Formula  Symmetry  Case  Functional  Remark  Result
In4SnSe7  Pc  (010) surface, from the bulk band edges  ML-hybrid DFT (HSE06)  -  ionization potential 6.15 eV
IrTe₂ on top of AlP(001)  -  -  ML-r2SCAN with HSE06 band edges  this method failed a lab check  barrier height ΦBn 0.85 eV
GeAs glass (atomic ratio Ge:As = 42:58)  -  -  ML-r2SCAN+D3  a learned potential made the glass  formation energy E_f -0.06 eV/atom
Sn₂ZnCo₂  Pmma  -  ML-hybrid DFT (HSE06)  -  predicted Eg 0.00 eV
CuPdZr  Cmcm  neutral missing zirconium atom (V_{Zr}), Zr-rich  ML-DFT (r2SCAN)  -  energy of formation 3.26 eV
a-ZrO₂ with a largely disordered La₃Ti metal gate  -  -  ML-DFT (r2SCAN)  a learned potential made the glass  work of adhesion Wad for rigid separation 4.35 J/m2
AgPbO₅As  C2/c  manganese at the lead position (Mn_{Pb})  ML-hybrid DFT (HSE06)  further charges may be stable  trap level Et − Ev (-/0) 0.76 eV
Nb₂HfO₄  Pnnm  -  ML-DFT (r2SCAN)  -  electronic part of the relative permittivity at the r²SCAN level 9.9